# Predictions of a model fitted to DFT for known or invented materials

ML-r²SCAN shifted to the HSE06 gap run on IIrO8Sc2 in Cmmm, orthorhombic finished: birefringence at long wavelengths = 0.43